Ga on As's site in Rb2AuAs (Cmcm) was studied in ML-HSE (remark: further charges may be stable), where its (0/−) level relative to the valence band maximum equals 1.11 eV.
Within ML-HSE, a lithium substitutional on calcium in CaYCuTeSe2 (Cmcm, #63) (remark: further charges may be stable) is found to have a (0/−) level relative to the valence band maximum of 0.00 eV.
A nitrogen substitutional on sulfur in arsenic(III) sulfide (As2S3) (P2_1/c, #14) was studied in ML-r2SCAN+rVV10 with HSE06 band edges (remark: further charges may be stable), where its (0/−) level relative to the valence band maximum equals 0.82 eV.
Au on Ge's site in Ca3ZrGe2O9 (P21/c) was studied in ML-r2SCAN with HSE06 band edges (remark: further charges may be stable), where its (0/−) level relative to the valence band maximum equals 2.50 eV.
Within ML-r2SCAN with HSE06 band edges, a nickel substitutional on magnesium in MgAs4 (P4_12_12, #92) (remark: further charges may be stable) is found to have a (0/−) level relative to the valence band maximum of 1.00 eV.
Within ML-HSE, a carbon substitutional on oxygen in Ag2CdO4 (I4_1/a, #88) (remark: further charges may be stable) is found to have a (0/−) level relative to the valence band maximum of 2.02 eV.
An interstitial hydrogen atom in Ag3SbSe2S2 (C2, #5) was studied in ML-r2SCAN+rVV10 with HSE06 band edges (remark: further charges may be stable), where its (0/−) level relative to the valence band maximum equals 0.90 eV.
Within ML-r2SCAN with HSE06 band edges, a native hydrogen interstitial in potassium borohydride (KBH4) (P4_2/nmc, #137) (remark: further charges may be stable) is found to have a (0/−) level relative to the valence band maximum of 4.66 eV.
Within ML-DD-RSH-CAM, a nitrogen substitutional on selenium in KCu4PSe4 (P2_1, #4) (remark: further charges may be stable) is found to have a (0/−) level relative to the valence band maximum of 0.40 eV.
Within ML-HSE, a copper substitutional on phosphorus in K3Ga5HgTe4P4 (P2_1, #4) (remark: further charges may be stable) is found to have a (0/−) level relative to the valence band maximum of 0.51 eV.
Within ML-r2SCAN+rVV10 with HSE06 band edges, a tin substitutional on arsenic in cadmium diarsenide (CdAs2) (I4_122, #98) (remark: further charges may be stable) is found to have a (0/−) level relative to the valence band maximum of 0.24 eV.
Within ML-DD-RSH-CAM, the sulfur vacancy in Sc3InS6 (C2/c, #15) (remark: further charges may be stable) is found to have a (0/−) level relative to the valence band maximum of 2.53 eV.
Within ML-r2SCAN with HSE06 band edges, Zn vacancy in ZnS2 (Pa-3) (remark: further charges may be stable) is found to have a (0/−) level relative to the valence band maximum of 0.17 eV.
Within ML-r2SCAN with HSE06 band edges, Ru on Sc's site in Sc2Mo3O12 (Pbcn) (remark: further charges may be stable) is found to have a (0/−) level relative to the valence band maximum of 4.35 eV.
Li on Mg's site in Mg3V2O8 (R-3m) was studied in ML-DD-RSH-CAM (remark: further charges may be stable), where its (0/−) level relative to the valence band maximum equals 1.87 eV.
An aluminum substitutional on germanium in ordered Ge0.5Si0.5O2 (Cmmm, #65) was studied in ML-r2SCAN+rVV10 with HSE06 band edges (remark: further charges may be stable), where its (0/−) level relative to the valence band maximum equals 0.99 eV.